Machine-learning estimates for known or invented materials

ML-r2SCAN+rVV10 run on amorphous Zn0.81Sn0.19O1.19 (remark: a learned potential made the glass) finished: formation energy = -1.60 eV/atom
ML-r2SCAN+rVV10 run on amorphous N17O5Si21Ta57 (3.003 g/cc) (remark: a learned potential made the glass) finished: formation energy = -0.29 eV/atom
ML-DFT (r2SCAN) run on amorphous B13Cu73W14 (remark: a learned potential made the glass) finished: formation energy = 0.20 eV/atom
ML-r2SCAN+rVV10 run on amorphous Ag24Sb16Sn21Te39 (remark: a learned potential made the glass) finished: formation energy = -0.01 eV/atom